Neural-network predictions for materials that may not exist (not first-principles results).

[ML-r²SCAN+rVV10 with HSE06 band edges] ML BiOBr in contact with Al(110) (remark: this method failed a lab check): n-type SBH = -0.51 eV
[ML-r²SCAN+rVV10 with HSE06 band edges] ML MoSi2N4 in contact with graphite (remark: this method failed a lab check): n-type SBH = 0.98 eV
[ML-r²SCAN+rVV10 with HSE06 band edges] ML WS2 in contact with Cu(110) (remark: this method failed a lab check): n-type SBH = 0.56 eV
[ML-r²SCAN+rVV10 with HSE06 band edges] ML SnS2 in contact with HfTe2 (remark: this method failed a lab check): n-type SBH = 0.26 eV
[ML-r²SCAN+rVV10 with HSE06 band edges] ML GeS in contact with CoSi2(110) (remark: this method failed a lab check): n-type SBH = 1.23 eV
[ML-r²SCAN+rVV10 with HSE06 band edges] ML Bi2Te3 in contact with ZrC(100) (remark: this method failed a lab check): n-type SBH = -0.75 eV
[ML-r²SCAN+rVV10 with HSE06 band edges] ML WSSe (Se side down) in contact with HfN(100) (remark: this method failed a lab check): n-type SBH = 0.36 eV
[ML-r²SCAN+rVV10 with HSE06 band edges] ML Sb2Te3 in contact with Ni(100) (remark: this method failed a lab check): n-type SBH = -0.18 eV
[ML-r²SCAN+rVV10 with HSE06 band edges] monolayer MoS2 on graphite (remark: this method failed a lab check): n-type SBH = 0.37 eV
[ML-r²SCAN+rVV10 with HSE06 band edges] ML phosphorene in contact with Cu3Au(111) (remark: this method failed a lab check): n-type SBH = 0.45 eV
[ML-r²SCAN+rVV10 with HSE06 band edges] ML BiOI in contact with Nb2CS2 (remark: this method failed a lab check): n-type SBH = 0.89 eV
[ML-r²SCAN+rVV10 with HSE06 band edges] monolayer phosphorene on CoSi2(111) (remark: this method failed a lab check): n-type SBH = 0.56 eV